Approximate values from a learned model for materials that may not exist

When Mg2Cr2O7 [P-1] is calculated with ML-r²SCAN+U (remark: without LO-TO splitting), the highest zone-center phonon frequency is 948 cm-1.